# Values estimated by a neural network for possibly hypothetical materials (not first-principles results)

When a neutral vacant aluminum site (Va_Al) in Al2SiSe in No. 122 (Al-rich) is calculated with ML-r2SCAN, the formation energy is 2.49 eV.